| formula | symmetry | functional | total (electronic + ionic) dielectric constant |
|---|---|---|---|
| NdCsTe2 | R-3m | ML-r2SCAN and r2SCAN+rVV10 | 12.3 |
| HfCaSi2O7 | C2 | ML-r2SCAN meta-GGA | 11.2 |
| SnPdS | Pca21 | ML-r2SCAN meta-GGA | 32.9 |
| V4Sn3Ge6O23 | Fddd | ML-r2SCAN meta-GGA | 15.1 |
| Bi2Sn2Se5 | P-3m1 | ML-r2SCAN and r2SCAN+rVV10 | 146 |
| K6Th6Se15S | C2/c | ML-HSE06 hybrid DFT | 13.7 |
| Ba2Y(BO3)2Br | P21/m | ML-r2SCAN meta-GGA | 11.0 |
| AlVCdCuO6 | Cc | ML-r2SCAN meta-GGA | 10.9 |
| Al4BaO7 | Pmn21 | ML-r2SCAN meta-GGA | 11.2 |
| IrPo3O8 | Ia-3 | ML-HSE06 hybrid DFT | 35.3 |
| Co2Sb4PtO10 | Pmn21 | ML-r2SCAN meta-GGA | 13.9 |
| AlZnAsSe | R3m | ML-r2SCAN and r2SCAN+rVV10 | 10.0 |
| ordered MgTe0.8Se0.2 | I4/mmm | ML-r2SCAN meta-GGA | 24.4 |
| Rb2SnO3 | Pnma | ML-r2SCAN meta-GGA | 8.8 |
| MnBi6Te10 | R-3m | ML-r2SCAN+rVV10 and PBEsol+U | 76 |
| GaAsS4 | P222 | ML-r2SCAN and r2SCAN+rVV10 | 6.28 |
| In4CrZr2S9 | P-1 | ML-r2SCAN meta-GGA | 40.0 |
| LiAc2FeO6 | P2/m | ML-r2SCAN meta-GGA | 29.8 |
| Ba3Cr2S6 | P-1 | ML-r2SCAN and r2SCAN+rVV10 | 15.0 |
| NbK3F8 | P63mc | ML-r2SCAN meta-GGA | 6.9 |
| CsNS2O4F2 | P21/c | ML-r2SCAN meta-GGA | 4.31 |
| RaKBP2O8 | Cc | ML-r2SCAN and HSE06 | 7.3 |
| CoY2O4 | Fd-3m | ML-r2SCAN+U, with HSE06's ε∞ | 14.3 |
| Nb7Li4PO22 | C2/m | ML-r2SCANh | 30.8 |
| InSb3O9 | P21 | ML-r2SCAN meta-GGA | 11.9 |
| GaCd2F7 | C2/m | ML-r2SCAN meta-GGA | 7.8 |
| NbO5As | Pm | ML-r2SCAN meta-GGA | 14.2 |
| Ag2La2O2TeS | P4mm | ML-r2SCAN meta-GGA | 22.3 |
| NiV4LiN2O16 | P-1 | ML-r2SCAN+U, with HSE06's ε∞ | 10.2 |
| Gd4Ca2As2O11 | P21 | ML-r2SCAN meta-GGA | 14.5 |
| BaSrSiWO6 | P-1 | ML-r2SCAN+U and HSE06 | 18.3 |
| Mg2GeO4 | I41/amd | ML-PBEsol+U | 8.4 |